These calculated values have been blurred a little, so none is exact.

Next is migration of the K interstitial in zinc-blende gallium arsenide (1+ charge state), where approximate r2SCAN meta-GGA puts the migration barrier for 3D percolation at 1.68 eV.
The approximate r²SCAN+rVV10 with HSE06 band edges value of the CBO (top layer relative to the bottom layer) for a MgCl2/HfSe2 heterobilayer is 2.95 eV.
For the CBO (second layer relative to the first layer) of a β-Al0.5In0.25Ga1.25O3/β-Al0.5Ga1.5O3 heterostructure, strained to β-Al0.5Ga1.5O3 (001), approximate dielectric-dependent hybrid with spin–orbit coupling yields 0.34 eV.
Using approximate r²SCAN with HSE06 band edges, we find that the barrier height ΦBn for YGa6/AlGaSb2(001) (remark: this method failed its lab check) is 0.30 eV.
Approximate PBE0 | a pair made of a Sn atom occupying a Hf lattice site and a La atom occupying a Hf lattice site in monoclinic hafnia (P21/c, #14) | complex binding energy for La_Hf⁰ + Sn_Hf⁰ -> (La_Hf–Sn_Hf)⁰ (positive = bound) | 0.8 eV
The complex binding energy for neutral defects (positive = bound) obtained with approximate HSE06 hybrid DFT for Cl on O's site next to Mg on Cu's site in Cu2O (Pn-3m) (remark: Cl_O–Mg_Cu(0) can rearrange into a lower defect; Cl_O–Mg_Cu can rearrange into a lower defect) is 1.2 eV.
Note on a pair made of antisite Si on the Hf sublattice and a B atom occupying a Si lattice site in zircon-type hafnium silicate: complex binding energy for neutral defects (positive = bound) with approximate HSE06 hybrid DFT is about 1.38 eV.
If approximate HSE06 hybrid DFT is used for a pair made of a Te atom occupying a P lattice site and a Mg atom occupying a Ga lattice site in 3C-gallium phosphide, the resulting complex binding energy for neutral defects (positive = bound) is 2.48 eV.
The approximate HSE06 hybrid DFT value of the migration barrier along [1 0 1] for migration of the Ta interstitial in monoclinic zirconium dioxide (5+ charge state) (remark: The lowest form's or the saddle's largest moves, in the smaller cell and then in HSE06, add up to over 0.8 Å, so HSE06's value is less sure) is 2.35 eV.
As for Cmc21 SrBi2Ta2O9(100)/I41/a BaWO4(001), the CBO (film relative to the substrate) with approximate r²SCAN+rVV10 with HSE06 band edges comes out at -1.70 eV.
